Mo(110)/ZrO2(210) (polar orthorhombic hafnia structure) by ML-r2SCAN+rVV10 with HSE06 band edges → electron barrier 1.6 eV
CaTi2Mn2O8 (C2) by ML-r2SCAN+U → bulk modulus 127 GPa
Sr2HfS4(0 0 1) (I4/mmm) by ML-r2SCAN → ionization potential 5.0 eV
La2AgZn3 (Cm) by ML-r2SCAN → plasma frequency 3.1 eV